crystal  symmetry  functional  result
AgMnAs2O7  C2  ML-r²SCAN+U  electron band mass 1.7 m0
cubic Y3SbO (100) surface  Pm-3m, cubic  ML-r²SCAN+rVV10  γ_surf 0.8 J/m2